Learned estimates of DFT results

ML-DFT-r2SCAN gives the (102) surface plane of Pt4Zn3Al (P4/mmm) a work function φ of 4.9 eV.